# Predictions of a model fitted to DFT for real and hypothetical materials

At the ML-r²SCAN+rVV10 with HSE06 band edges level, a substitutional phosphorus impurity at the selenium site (P_Se) in AgRbSe4 in P212121 (remark: further charges may be stable) shows an ε(+1/0) − Ev of 0.45 eV.

According to ML-r²SCAN with HSE06 band edges, a hydrogen interstitial (H_i) in AsO4Sc in I41/amd (remark: further charges may be stable) has an ε(+1/0) − Ev of 4.18 eV.

At the ML-HSE06 level, a substitutional nickel impurity at the arsenic site (Ni_As) in AsCsKNa in P-3m1 (remark: further charges may be stable) shows an ε(+1/0) − Ev of 0.42 eV.

At the ML-DD-RSH-CAM level, a substitutional palladium impurity at the oxygen site (Pd_O) in CaIn2O12Si3Sr2 in P21/m (remark: further charges may be stable) shows an ε(+1/0) − Ev of 4.21 eV.